Estimates from a network trained on simulations for possibly hypothetical materials.

[ML-r²SCAN] Li5SrNbP4 (space group Cc): electron band mass = 1.0 m_e
[ML-r2SCAN+U+rVV10] Cs2AgMoCl6 (space group Fm-3m): E_f = -1.6 eV/atom